AgInGeS₃ in #188, carriers: both; ML-HSE06 with spin-orbit coupling where it matters, averaged at 300 K, over all directions; average hole effective mass (HSE06): 0.8 mₑ
BaAgTeF in P4/mmm; ML-r2SCAN+rVV10; hole mass: 0.6 mₑ
RbKGa₂Br₈ in #148; ML-r2SCAN+rVV10; hole mass: 8 mₑ
Ge₄Pb₄SO₇ in #6; ML-r2SCAN+rVV10; hole mass: 0.8 mₑ
La₄Si₂O₇Se₃ in #141; ML-DFT (r2SCAN); hole mass: 1.4 mₑ
Ca₁₀As₃I₁₁ in #64; ML-r2SCAN+rVV10; hole mass: 1.4 mₑ
Zn₂GaPS₂ in #36; ML-DFT (r2SCAN); hole mass: 0.7 mₑ
K4IrAgSn9 in Fmm2; ML-DFT (r2SCAN); hole mass: 0.8 mₑ